Estimates, from a fitted model

For each compound: ML-estimated thermal conductivity κ [W/(m K)]; ML-estimated atomic volume Ω [Å³]; ML-estimated microhardness [GPa]
Y0.99Nd0.01VO4 [No. 141], 9.6, 13.4, 6.7
H16Ir2CBr13N5, 1.09, 17.1, 1.06
Tl3AsSe4, 0.340, 29, 0.54
BaCaGe, 1.07, 33, 1.76
ZnSiPAs, 11.7, 20, 10.3
Li12SbAs6B3, 3.21, 17.6, 3.42
Ca0.01Yb0.99VO4, 4.20, 12.9, 7.8
YRuO3, 4.26, 11.5, 12.8
K2RhF4, 1.64, 16.8, 1.85
Cs4YbZr2FeO9, 1.66, 18.7, 5.2
Zn2Ni3Pb2 [No. 166], 25.4, 16.1, 3.24
NdZrNO2 [Pnma], 3.74, 13.5, 11.9
KBeBi, 6.3, 29, 2.08
CrOF, 8.3, 10.7, 10.5
CrSnSe3, 1.64, 23, 2.31
CsY0.95Lu0.05F4, 1.63, 18.5, 1.75